Estimated by a model fitted to DFT

formula	symmetry	case	method	remark	result
beta-CSi	-	Si-site Be complexed with C-site Sb	ML-HSE06 hybrid DFT	shallow levels aren't counted	ε(+/0) − E_v 0.53 eV
tetragonal OSn	P4/nmm	interstitial Sb (Sb(i)) diffusion, 1+ charge state	ML-estimated r2SCAN meta-GGA	-	migration barrier 0.71 eV